Compound & Space group & Case & Method & Remark & Result \\
\hline
bismuth copper oxide (BiCuO4) & P2/c, No. 13 & (111)-oriented surface & ML-r2SCAN & - & work function 6.25 eV \\
lanthanum zinc gallium selenide (La3ZnGaSe7) & P63, No. 173 & - & ML-r²SCAN+rVV10 & - & formation energy -1.76 eV/atom \\
InAs0.4375P0.5625/In0.875Ga0.125P on In0.625Al0.375As(001) & - & - & ML-HSE06 with spin–orbit coupling & this method failed a lab check & hole barrier from the first layer into the second 0.17 eV \\
YRh2 on AlAs(001) & - & - & ML-r2SCAN & - & interface energy 0.27 J/m² \\
glassy Si0.57Se0.32S0.11 & - & - & ML-HSE06 & a learned potential made the glass & estimated gap without tail states 2.31 eV \\
SrSn0.5Ge0.5O3/Na0.5Ag0.5SbO3 on Na0.5Ag0.5SbO3(001) & - & - & an ML model of a dielectric-dependent hybrid with spin–orbit coupling & this method failed a lab check & electron barrier from the first layer into the second -1.32 eV \\
La3PtSn3 intermetallic & C2/m, No. 12 & (001)-oriented surface & ML-r2SCAN & - & surface energy 0.77 J/m2 \\
MgSc3Ag2PPb & P4/mmm, No. 123 & - & ML-r2SCAN & - & formation energy -0.61 eV/atom \\
vanadium molybdenum oxide (V2Mo2O11) & C2/m, No. 12 & (001)-oriented surface & ML-r²SCAN+rVV10 & - & ionization potential 8.45 eV \\
AuSnLaSr2O7 & P21, No. 4 & Sn_Sr + Sr_Sn antisite pair, charge: 0 & ML-r2SCAN & - & energy to exchange two nearby atoms 2.87 eV \\
Sn16O31S & Fmm2, No. 42 & carriers: holes & ML-HSE06 with spin-orbit coupling where it matters, averaged at 300 K, over all directions & - & mean hole mass in HSE06 3.7 mₑ \\
glassy Zn0.86Hf0.1Sn0.04Ox & - & - & ML-r²SCAN+rVV10 & a learned potential made the glass & density 6.21 g/cm³ \\